Surrogate-model predictions

With ML-r2SCAN+rVV10, we obtain for P63/mcm Sc5Ge3(10-10) on F-43m GaAs(110) (remark: this method failed a lab check: work of separation) a work of separation per unit area of 2.1 J/m².
With ML-r2SCAN+rVV10, we obtain for the rock-salt MgO(100)/orthorhombic Na2PtO2(010) interface a work of separation per unit area of 0.6 J/m².
With ML-r2SCAN+rVV10, we obtain for the rutile IrO2(100)/hexagonal Sr(10-11) interface a work of separation per unit area of 4.5 J/m².
With ML-r2SCAN+rVV10, we obtain for P6/mmm SrPd5(11-21) on I4/mcm Hf2Ge(112) a work of separation per unit area of 4.2 J/m².
Calculations on Pnma IrGe(101) on P6/mmm YGa2(11-20) with ML-r2SCAN+rVV10 yield a work of separation per unit area of 3 J/m².
With ML-r2SCAN+rVV10, we obtain for the cubic ZrRh3(100)/MAX-phase V2GaC(0001) interface a work of separation per unit area of 5.6 J/m².
With ML-r2SCAN+rVV10, we obtain for the hexagonal AlB2(10-12)/tetragonal CrO2(100) interface a work of separation per unit area of 3.2 J/m².
Calculations on the rhombohedral LaCuO3(11-20)/rhombohedral TlBiTe2(10-14) interface with ML-r2SCAN+rVV10 (remark: this method failed a lab check: work of separation) yield a work of separation per unit area of 1 J/m².
Calculations on the tetragonal TiAl3(001)/hexagonal Ta3AlC2(0001) interface with ML-r2SCAN+rVV10 yield a work of separation per unit area of 4.8 J/m².
With ML-r2SCAN+rVV10, we obtain for Pmmn CuTe(001) on Pc Ag2ZnSiS4(010) (remark: this method failed a lab check: work of separation) a work of separation per unit area of 0.3 J/m².
With ML-r2SCAN+rVV10, we obtain for Pm-3n W(111) on R-3m SrSn2As2(0001) a work of separation per unit area of 2.7 J/m².
Calculations on the chalcopyrite CuAlTe2(110)/cubic CdS(110) interface with ML-r2SCAN+rVV10 yield a work of separation per unit area of 1.2 J/m².